According to ML-r2SCAN+rVV10, the (21-2) surface plane of Zr<sub>3</sub>YSbTeAs<sub>2</sub> [P2/m, no. 10] has a WF of 3.75 eV.